Estimates for ideal, clean interfaces

Within ML-predicted r2SCAN+rVV10, an orthorhombic dicalcium stannide (100)/hexagonal boron nitride (0001) stack is found to have an ideal work of separation of 0.4 J/m^2. a hexagonal lanthanum(0001)/rhombohedral RbLaO2(0001) stack was studied in ML-predicted r2SCAN+rVV10 (remark: this method failed a lab check: work of separation), where its ideal work of separation equals 0.3 J/m^2.